Machine-learning estimates, not calculations

- RbI(110) [Fm-3m] covered by BeF2(10-11) [P3121]: ML-predicted r2SCAN+rVV10 work of separation 0.4 J/m²
- P63/mmc Er(0001) on I4/mmm Gd2BiO2(103): ML-predicted r2SCAN+rVV10 work of separation 2.1 J/m²
- Pm-3m MgAu(110) on I4/mcm Ir3Si(110): ML-predicted r2SCAN+rVV10 work of separation 3.6 J/m²
- La4Ti3O12(0001) [R-3] covered by Pd(111) [Fm-3m]: ML-predicted r2SCAN+rVV10 (remark: this method failed a lab check: work of separation) work of separation 1.3 J/m²
- RbNdSe2(10-14) [R-3m] covered by HfB2(10-11) [P6/mmm]: ML-predicted r2SCAN+rVV10 (remark: this method failed a lab check: work of separation) work of separation 1.2 J/m²
- ZrO2(100) [Pca21] covered by PtS(101) [P42/mmc]: ML-predicted r2SCAN+rVV10 work of separation 1 J/m²
- TiB(101) [Pnma] covered by LaRu2(100) [Fd-3m]: ML-predicted r2SCAN+rVV10 work of separation 4.3 J/m²
- Ag(110) [Fm-3m] covered by LaZn5(11-21) [P6/mmm]: ML-predicted r2SCAN+rVV10 work of separation 2.1 J/m²
- HgI2(001) [P42/nmc] covered by ZrO2(001) [P42/nmc]: ML-predicted r2SCAN+rVV10 work of separation 0.2 J/m²
- NbC(100) [Fm-3m] covered by Mo5Si3(110) [I4/mcm]: ML-predicted r2SCAN+rVV10 work of separation 2.7 J/m²
- ZnTiO3(0001) [R-3] covered by Ba3V2O8(0001) [R-3m]: ML-predicted r2SCAN+rVV10 work of separation 1.2 J/m²
- SrWO4(001) [I41/a] covered by NaCl(100) [Fm-3m]: ML-predicted r2SCAN+rVV10 work of separation 0.6 J/m²